Surrogate-model predictions

We ran estimated r2SCAN+rVV10 on ZrB2(11-20) [P6/mmm] on a Mg3BN3(10-10) [P63/mmc] substrate (remark: this method failed a lab check: work of separation) and found that its interfacial work of separation is 2.47 J m⁻².